Surrogate-model predictions

compound & method & remark & work of separation [J/m^2] \\
\hline
Im-3m Ta(100) on I41md TaP(103) & ML-estimated r2SCAN+rVV10 & - & 4.05 \\
lead bromide (001) [Pnma]/SrZn₂As₂(0001) [P3̄m1] & ML-estimated r2SCAN+rVV10 & - & 0.37 \\
MgAu(100) [Pm3̄m]/dinickel silicide (001) [Pnma] & ML-estimated r2SCAN+rVV10 & - & 2.6 \\
Pmmn TaNi3(010) on Pm-3m TiRe(110) & ML-estimated r2SCAN+rVV10 & - & 5.17 \\
P63/mmc BaNiO3(10-10) on Fm-3m KCl(110) & ML-estimated r2SCAN+rVV10 & - & 0.46 \\
iridium oxide (100) [P4₂/mnm]/arsenic(0001) [R3̄m] & ML-estimated r2SCAN+rVV10 & - & 1.75 \\
iron trigallide (101) [P4₂/mnm]/praseodymium oxytelluride (103) [I4/mmm] & ML-estimated r2SCAN+rVV10 & - & 1.22 \\
P42/mnm Ti2N(210) on Fm-3m LaMg3(111) & ML-estimated r2SCAN+rVV10 & - & 2.33 \\
SrTl(111) [Pm3̄m]/barium fluoride (111) [Fm3̄m] & ML-estimated r2SCAN+rVV10 & this method failed a lab check: work of separation & 0.5 \\
P6422 TaSi2(10-10) on Fm-3m RbBr(100) & ML-estimated r2SCAN+rVV10 & this method failed a lab check: work of separation & 0.7 \\
cerium(001) on top of tungsten disilicide (101) & ML-estimated r2SCAN+rVV10 & this method has passed no lab check, and failed one on pairs that react & 3.32 \\
scandium antimonide (100) [Fm3̄m]/iron(100) [Im3̄m] & ML-estimated r2SCAN+rVV10 & - & 3.26 \\
cobalt(111) [Fm3̄m]/KNdTe₂(101̄1) [R3̄m] & ML-estimated r2SCAN+rVV10 & this method failed a lab check: work of separation & 1.01 \\
Pm-3m YAg(110) on Pm-3n V3Sn(110) & ML-estimated r2SCAN+rVV10 & - & 3.27 \\
nickel monoaluminide (110) [Pm3̄m]/barium ditelluride (112) [I4/mcm] & ML-estimated r2SCAN+rVV10 & this method failed a lab check: work of separation & 1.05 \\
tantalum carbide (100) [Fm3̄m]/pentavanadium trisilicide (100) [I4/mcm] & ML-estimated r2SCAN+rVV10 & - & 3.26 \\
trinickel silicide (111) [Pm3̄m]/titanium(0001) [P6₃/mmc] & ML-estimated r2SCAN+rVV10 & - & 5.18 \\
barium trisulfide (101) [P4̄2₁m]/La₃TaO₇(110) [Cmcm] & ML-estimated r2SCAN+rVV10 & - & 1.28 \\
Nb₃Te(110) [Pm3̄n]/strontium pyroborate (001) [P2₁/c] & ML-estimated r2SCAN+rVV10 & this method failed a lab check: work of separation & 1.55 \\
Ba₃P₄(110) [Fdd2]/rhodium(III) sulfide (100) [Pbcn] & ML-estimated r2SCAN+rVV10 & - & 1.23 \\
triiron silicide (100) [Fm3̄m]/calcium sulfide (100) [Fm3̄m] & ML-estimated r2SCAN+rVV10 & this method failed a lab check: work of separation & 1.19 \\
Pt₂B(0001) [P6₃/mmc]/cadmium selenide (0001)B [P6₃mc] & ML-estimated r2SCAN+rVV10 & this method failed a lab check: work of separation & 1.36 \\
Pm-3m TmAu(111) on R-3m B13C2(0001) & ML-estimated r2SCAN+rVV10 & - & 3.27 \\
P63/mcm Hf5Ge3(10-10) on I4/m Nb5Se4(100) & ML-estimated r2SCAN+rVV10 & - & 1.57 \\
Pm-3m PrB6(111) on I41/amd BaCu2O2(100) & ML-estimated r2SCAN+rVV10 & this method failed a lab check: work of separation & 1.2 \\
Fm-3m ScB12(110) on P42/mnm V8N(110) & ML-estimated r2SCAN+rVV10 & - & 5.73 \\
ScPt(110) [Pm3̄m]/cobalt(101̄0) [P6₃/mmc] & ML-estimated r2SCAN+rVV10 & - & 3.27 \\
V₃Sb(100) [Pm3̄n]/molybdenum disilicide (001) [I4/mmm] & ML-estimated r2SCAN+rVV10 & - & 3.53 \\
Fm-3m NiSi2(110) on Im-3 CoSb3(110) & ML-estimated r2SCAN+rVV10 & this method failed a lab check: work of separation & 1.65 \\
yttrium(0001) on top of tantalum pentoxide (110) & ML-estimated r2SCAN+rVV10 & this method failed a lab check: a work of adhesion's change between two substrates & 2.63 \\
YZn(110) [Pm3̄m]/platinum diarsenide (110) [Pa3̄] & ML-estimated r2SCAN+rVV10 & this method failed a lab check: work of separation & 2.94 \\
dihafnium sulfide (101̄0) [P6₃/mmc]/Ca₃GeO(110) [Imma] & ML-estimated r2SCAN+rVV10 & this method failed a lab check: work of separation & 1.86 \\